Rough figures, taken from calculations and perturbed at random

According to approximate HSE, Sr on Hf's site in HfO2 [Pca21] has an ε(2-/0) − E_v of 1.88 eV.